Rough figures, taken from calculations and perturbed at random

Within approximate r2SCAN, Ni migration by the interstitial mechanism in HfO2 (P21/c) (monoclinic, charge +2) (remark: At the highest saddle the closed shell isn't the lowest electronic state; If the spin changes on the way, to 2 unpaired electrons, the barrier in r2SCAN could be as low as 3.27 eV; If the spin changes on the way, to 2 unpaired electrons, the barrier in HSE06 could be as low as 3.10 eV) is found to have a migration barrier (within the (1 0 0) plane) of 4.47 eV.